Task: estimate the ML-r²SCAN result for Zn$_3$MnSe$_4$ (#121) (at 300 kelvin).
Answer: isotopically pure lattice thermal conductivity 13.7 W/m·K

Task: estimate the ML-r²SCAN result for cotunnite-type MgH$_2$ (at 300 kelvin).
Answer: isotopically pure lattice thermal conductivity 13.7 W/m·K

Task: estimate the ML-r2SCAN+U result for CuCo2AuO4 (P-6m2) (at 300 K).
Answer: isotopically pure lattice thermal conductivity 73 W/m·K

Task: estimate the ML-r²SCAN result for NaZrO(SbO$_4$) (#15) (at 300 kelvin).
Answer: isotopically pure lattice thermal conductivity 1.98 W/m·K

Task: estimate the ML-r²SCAN result for Na2CaSb2Nb4O15 (Cmc21).
Answer: isotope-pure κ$_{ph}$ at T = 300 K, averaged over directions (BTE, r2SCAN) 1.54 W/m·K

Q: What does ML-r2SCAN+rVV10 give for Pt$_2$SO$_7$ (#31)?
A: The isotope-pure κ$_{ph}$ at T = 300 K, averaged over directions (BTE, r2SCAN) is 10.8 W/m·K.

Q: What does ML-r²SCAN give for CsYbO$_2$ (#99) (at 300 kelvin)?
A: The isotopically pure lattice thermal conductivity is 5.3 W/m·K.

Q: What does ML-r2SCAN+rVV10 give for NaLaS$_2$ (#166) (at 300 kelvin)?
A: The isotopically pure lattice thermal conductivity is 3.05 W/m·K.